Output of a DFT surrogate for known or invented materials.

When CaFeRh11 in C2/m is calculated with ML-DFT (r2SCAN), the Debye temperature is 395 K.

When Ba2Sr6Ca12Hg3Au in Cm, #8 is calculated with ML-DFT (r2SCAN), the Debye temperature is 145 K.

We ran ML-DFT (r2SCAN) on titanium zirconium tantalum nitride (TiZr3Ta3N) in R3m, #160 and found that its Debye temperature is 306 K.

We ran ML-DFT (r2SCAN) on Na5CoO2Se in P4/mmm, #123 and found that its Debye temperature is 327 K.

We ran ML-r2SCAN+rVV10 on Sc10Pd3 intermetallic in R-3m, #166 and found that its Debye temperature is 293 K.

When La2RuSn3 intermetallic in P6_3/mmc, #194 is calculated with ML-DFT (r2SCAN), the Debye temperature is 256 K.

We ran ML-r2SCAN+rVV10 on La6In2ISe3 in C2/m and found that its Debye temperature is 220 K.

We ran ML-DFT (r2SCAN) on titanium nickel silicide (Ti4NiSi) in P4/mcc, #124 and found that its Debye temperature is 441 K.

When zirconium iridium silicide (Zr3Ir4Si4) in Immm, #71 is calculated with ML-DFT (r2SCAN), the Debye temperature is 419 K.

We ran ML-r2SCAN+U on K9Co7O16 in P2 and found that its Debye temperature is 345 K.

When Mg2PdAl intermetallic in C2, #5 is calculated with ML-DFT (r2SCAN), the Debye temperature is 396 K.

We ran ML-DFT (r2SCAN) on Sr3PtGa5 intermetallic in P-62m, #189 and found that its Debye temperature is 255 K.

When Rb2Cs2GeO4 in P2_1/c, #14 is calculated with ML-DFT (r2SCAN), the Debye temperature is 188 K.

We ran ML-r2SCAN+U on FeS3O9 in Cc and found that its Debye temperature is 290 K.

We ran ML-DFT (r2SCAN) on mercury rhodium antimonide (HgRhSb) in Pnma, #62 and found that its Debye temperature is 186 K.

When YTaPd2Sn2 intermetallic in C2/m, #12 is calculated with ML-DFT (r2SCAN), the Debye temperature is 280 K.